# Machine-learning estimates for known or invented materials (not first-principles results)

Ba2Sr2ZnCu2Si3 (Cmmm, #65)
functional: ML-r2SCAN meta-GGA
plasma frequency ωp: 2.6 eV

CoPd4Ru3Pt8 (P4/mmm)
functional: ML-r2SCAN meta-GGA
plasma frequency ωp: 4.9 eV